Predictions of a model fitted to DFT for possibly hypothetical materials

ML-r²SCAN+rVV10 run on Sb4H29C33N9 (space group P-1) finished: electron band mass = 3.8 m_0
ML-r2SCAN run on V2La5KO13 (space group C2/m, #12) finished: electron band mass = 11.7 m_0
ML-r²SCAN+U run on InCrCa2O5 (space group P21, #4) finished: electron band mass = 0.53 m_0
ML-r²SCAN+rVV10 run on Ca6P3As (space group P21/c, #14) finished: electron band mass = 0.52 m_0